Estimated by a model fitted to DFT

ML-predicted HSE06 gives P_O + V_O complex [-1] in monoclinic HfO2 a migration enthalpy of 3.19 eV.